{"formula": "rhombohedral Cr7Al3Mn21Ta19", "sg": "R-3m", "xc": "ML-r²SCAN", "elastic modulus [GPa]": 263}
{"formula": "orthorhombic C9H11CuNO3", "sg": "Pnma", "xc": "ML-r2SCAN+rVV10", "net magnetization [T]": 0.030}
{"formula": "Sm7GdP8S32", "sg": "C2/c", "case": "at 300 K", "xc": "ML-r²SCAN", "percentage of lattice thermal conductivity from wave-like tunnelling": 25.3}
{"formula": "monoclinic NbHf5C6", "sg": "C2/m", "xc": "ML-r²SCAN", "elastic stiffness C11 [GPa]": 536}
{"formula": "monoclinic Sc6C2O2N", "sg": "C2/m", "xc": "ML-r²SCAN", "cohesion energy [eV atom⁻¹]": 6.54}
{"formula": "monoclinic OsCl4", "sg": "C2/m", "xc": "ML-r2SCAN+rVV10", "theoretical density [g cm⁻³]": 4.65}
{"formula": "tetragonal Al2Ni9Mo", "sg": "P4/mmm", "xc": "ML-r²SCAN", "transport spin polarization [%]": 12}
{"formula": "orthorhombic GaCaGe", "sg": "Imm2", "xc": "ML-r²SCAN", "elastic stiffness C11 [GPa]": 115}